ML estimates for known or invented materials (not calculations)

We ran ML-r²SCAN on Ru and Au on each other's sites in AuRu in Pm-3m (charge: 0) and found that its antisite pair formation energy (nearby sites) is 0.34 eV.